Machine-learning estimates, not calculations

estimated r2SCAN+rVV10 predicts that the Ti-terminated Ti<sub>2</sub>SC(0001) (211 MAX structure)–Au(001) interface (remark: this method has passed no lab check, and failed one on pairs that react) has a separation work of 4.4 J/m2. estimated r2SCAN+rVV10 gives the Ta<sub>2</sub>Si(112)/Ir(111) interface an ideal work of separation (W<sub>sep</sub>) of 5.2 J/m2. estimated r2SCAN+rVV10 predicts that P63/mcm Zr5Si3(10-10) on P-3m1 Ta2C(0001) has an ideal work of separation (W<sub>sep</sub>) of 4.7 J/m2. estimated r2SCAN+rVV10 gives the Pd(111)/HfTe<sub>2</sub>(0001) interface an ideal work of separation (W<sub>sep</sub>) of 1.3 J/m2. estimated r2SCAN+rVV10 gives the ZrMo<sub>2</sub>(110)/SrN<sub>2</sub>O<sub>6</sub>(110) interface (remark: this method failed a lab check: work of separation) an ideal work of separation (W<sub>sep</sub>) of 3 J/m2. estimated r2SCAN+rVV10 gives Pm-3m TiTc(110) on Im-3m W(100) an ideal work of separation (W<sub>sep</sub>) of 5.6 J/m2. estimated r2SCAN+rVV10 gives P-4m2 Si3Ge(110) [diamond structure (100)] on P4/nmm SnO(001) an ideal work of separation (W<sub>sep</sub>) of 1 J/m2. estimated r2SCAN+rVV10 predicts that the TiB<sub>2</sub>(0001)/HfSi(110) interface has an ideal work of separation (W<sub>sep</sub>) of 3.9 J/m2. estimated r2SCAN+rVV10 gives the ZrTe<sub>2</sub>(0001)/VN(100) interface an ideal work of separation (W<sub>sep</sub>) of 0.7 J/m2. estimated r2SCAN+rVV10 predicts that the AuSn(10-11)/Co<sub>2</sub>MnSn(110) interface has an ideal work of separation (W<sub>sep</sub>) of 2.1 J/m2. estimated r2SCAN+rVV10 gives the RbDyS<sub>2</sub>(10-14)/CaIn<sub>2</sub>P<sub>2</sub>(10-10) interface an ideal work of separation (W<sub>sep</sub>) of 0.7 J/m2. estimated r2SCAN+rVV10 gives the cubic La(110)/ScSe(100) interface an ideal work of separation (W<sub>sep</sub>) of 1.3 J/m2. estimated r2SCAN+rVV10 gives the monoclinic Al<sub>2</sub>O<sub>3</sub>(100)/Pb<sub>2</sub>OClF(010) interface an ideal work of separation (W<sub>sep</sub>) of 0.3 J/m2. estimated r2SCAN+rVV10 predicts that the NbGa<sub>3</sub>(101)/PtSi(011) interface has an ideal work of separation (W<sub>sep</sub>) of 2.5 J/m2. estimated r2SCAN+rVV10 predicts that the Sr<sub>2</sub>Nb<sub>5</sub>O<sub>9</sub>(001)/NbRu(110) interface has an ideal work of separation (W<sub>sep</sub>) of 2.6 J/m2. estimated r2SCAN+rVV10 gives the FeAl<sub>3</sub>Si<sub>2</sub>(001)/LaRh(010) interface an ideal work of separation (W<sub>sep</sub>) of 2.4 J/m2. estimated r2SCAN+rVV10 predicts that the ZrH<sub>2</sub>(101)/CrB(021) interface has an ideal work of separation (W<sub>sep</sub>) of 4.1 J/m2. estimated r2SCAN+rVV10 gives Pm-3m ScPt3(111) on Cmcm Ca3VN3(010) (remark: this method failed a lab check: work of separation) an ideal work of separation (W<sub>sep</sub>) of 1.9 J/m2. estimated r2SCAN+rVV10 gives I4/mmm TiAl3(112) on Cmmm BiTi8O7(010) an ideal work of separation (W<sub>sep</sub>) of 1.9 J/m2. estimated r2SCAN+rVV10 predicts that SrS (100) [Fm-3m] covered by Tl2PtCl6 (100) [Fm-3m] has an ideal work of separation (W<sub>sep</sub>) of 0.3 J/m2. estimated r2SCAN+rVV10 gives P6/mmm YGa2(10-11) on P63/mmc SrCuAs(0001) (remark: this method failed a lab check: work of separation) an ideal work of separation (W<sub>sep</sub>) of 0.8 J/m2. estimated r2SCAN+rVV10 gives the Ru(10-11)/Sr(10-10) interface an ideal work of separation (W<sub>sep</sub>) of 2.6 J/m2. estimated r2SCAN+rVV10 gives P-3m1 PtSe2(0001) on P-62m CaAgAs(10-10) (remark: this method failed a lab check: work of separation) an ideal work of separation (W<sub>sep</sub>) of 0.8 J/m2. estimated r2SCAN+rVV10 gives the δ-NbN(100)/NiAl(110) interface an ideal work of separation (W<sub>sep</sub>) of 2 J/m2.